Estimates for ideal, clean interfaces

Within ML-estimated r2SCAN+rVV10, the R-3m CsICl2(10-11)/P6_3mc PbI2(0001) interface is found to have a separation work of 0.18 J/m2.
P42/m PdS(101) on P63/mmc GaSe(0001) was studied in ML-estimated r2SCAN+rVV10, where its separation work equals 0.32 J/m2.
the P6/mmm YbSi2(11-20)/C2/m Ni3Sn4(100) interface was studied in ML-estimated r2SCAN+rVV10, where its separation work equals 2.74 J/m2.
Within ML-estimated r2SCAN+rVV10, the C2/m NbAs2(10-1)/P6_3/mmc Pm(0001) interface is found to have a separation work of 2.68 J/m2.